Estimated by a model fitted to DFT

Within ML-r2SCAN+rVV10, body-centered cubic Na(100)/tetragonal NbAs(101) is found to have an ideal work of separation (W_sep) of 1.45 J/m².

Nb(110) on ZrSiO4(101) (zircon structure) was studied in ML-r2SCAN+rVV10 (remark: this method failed a lab check: a work of adhesion's change between two substrates), where its separation work equals 1.79 J/m².

cubic Mg2Ge(110)/chalcopyrite CuInTe2(110) was studied in ML-r2SCAN+rVV10, where its ideal work of separation (W_sep) equals 1.39 J/m².

Within ML-r2SCAN+rVV10, cubic ZrB12(111)/cubic LaZn(111) is found to have an ideal work of separation (W_sep) of 4.07 J/m².

Within ML-r2SCAN+rVV10, orthorhombic PdSe2(001)/B1 LiF(100) is found to have an ideal work of separation (W_sep) of 0.27 J/m².

monoclinic InTaO4(010)/wolframite-type InNbO4(010) was studied in ML-r2SCAN+rVV10, where its ideal work of separation (W_sep) equals 2.2 J/m².

Cmcm BaPd(010) on Pm-3m FeNi3(110) was studied in ML-r2SCAN+rVV10, where its ideal work of separation (W_sep) equals 1.85 J/m².

Cr(110)/MgWO4(−111) was studied in ML-r2SCAN+rVV10 (remark: this method failed a lab check: a work of adhesion's change between two substrates), where its separation work equals 1.86 J/m².

I4/mmm WSi2(110) on P63/mmc Ru(0001) was studied in ML-r2SCAN+rVV10, where its ideal work of separation (W_sep) equals 5.46 J/m².

Within ML-r2SCAN+rVV10, cubic Co2MnSi(110)/face-centered cubic Pt(100) is found to have an ideal work of separation (W_sep) of 4.71 J/m².

Fd-3m HfMo2(110) on P63/mmc Os(10-10) was studied in ML-r2SCAN+rVV10, where its ideal work of separation (W_sep) equals 5.68 J/m².

Within ML-r2SCAN+rVV10, orthorhombic Y3Ge5(010)/face-centered cubic Pt(111) is found to have an ideal work of separation (W_sep) of 3.46 J/m².

Within ML-r2SCAN+rVV10, P6/mmm LaGa2(10-11) on R-3m NiCl2(0001) (remark: this method failed a lab check: work of separation) is found to have an ideal work of separation (W_sep) of 0.36 J/m².

hexagonal AuSn(10-11)/orthorhombic ScGe(111) was studied in ML-r2SCAN+rVV10, where its ideal work of separation (W_sep) equals 1.61 J/m².

I4/mcm Ta2Ni(110) on Pnnm OsP2(101) was studied in ML-r2SCAN+rVV10 (remark: this method failed a lab check: work of separation), where its ideal work of separation (W_sep) equals 4.73 J/m².

Within ML-r2SCAN+rVV10, tetragonal MoO2(101)/cubic ScPd3(110) is found to have an ideal work of separation (W_sep) of 2.55 J/m².

Within ML-r2SCAN+rVV10, P63/mmc Ru(0001) on P-3m1 PtS2(0001) (remark: this method failed a lab check: work of separation) is found to have an ideal work of separation (W_sep) of 2.04 J/m².

Cu3Au(111) on NaF(001) (rock salt structure) was studied in ML-r2SCAN+rVV10 (remark: this method failed a lab check: a work of adhesion's change between two substrates), where its separation work equals 0.4 J/m².

cubic Mo3Ga(100)/cubic Rb2O(100) was studied in ML-r2SCAN+rVV10 (remark: this method failed a lab check: work of separation), where its ideal work of separation (W_sep) equals 0.84 J/m².

Within ML-r2SCAN+rVV10, TiO2(110) [P42/mnm]/cubic InSb(110) is found to have an ideal work of separation (W_sep) of 0.62 J/m².

hexagonal Ru(0001)/tetragonal Mn2Au(001) was studied in ML-r2SCAN+rVV10, where its ideal work of separation (W_sep) equals 4.14 J/m².

hexagonal Co(0001)/NaCl-type InTe(110) was studied in ML-r2SCAN+rVV10, where its ideal work of separation (W_sep) equals 1.87 J/m².

Within ML-r2SCAN+rVV10, cubic Nb3Sn(100)/tetragonal Sr4As2O(001) (remark: this method failed a lab check: work of separation) is found to have an ideal work of separation (W_sep) of 1.41 J/m².

Within ML-r2SCAN+rVV10, Pm-3n W(100) on C2/c BiVO4(010) (remark: this method failed a lab check: work of separation) is found to have an ideal work of separation (W_sep) of 2.47 J/m².

hexagonal ZrB2(10-11)/zinc-blende BN(111)B was studied in ML-r2SCAN+rVV10 (remark: this method failed a lab check: work of separation), where its ideal work of separation (W_sep) equals 3.1 J/m².

trigonal TiS2(0001)/cubic C(111) was studied in ML-r2SCAN+rVV10, where its ideal work of separation (W_sep) equals 1.46 J/m².

cubic YB6(110)/cubic BaMoO3(100) was studied in ML-r2SCAN+rVV10, where its ideal work of separation (W_sep) equals 2.73 J/m².

Within ML-r2SCAN+rVV10, orthorhombic RuSb2(010)/rhombohedral NaRhO2(10-14) is found to have an ideal work of separation (W_sep) of 1.56 J/m².

Within ML-r2SCAN+rVV10, P41212 Ti5Si4(001) on Pm-3m MgAu(100) is found to have an ideal work of separation (W_sep) of 2.81 J/m².

Within ML-r2SCAN+rVV10, cubic Nb3Sn(111)/NaCl-type InTe(111) is found to have an ideal work of separation (W_sep) of 2.52 J/m².

Within ML-r2SCAN+rVV10, TiN(001) on SrMoO3(110) (cubic perovskite structure) (remark: this method has passed no lab check, and failed one on pairs that react) is found to have a separation work of 1.3 J/m².

Within ML-r2SCAN+rVV10, orthorhombic CrB(111)/hexagonal AlN(10-10) (remark: this method failed a lab check: work of separation) is found to have an ideal work of separation (W_sep) of 2.08 J/m².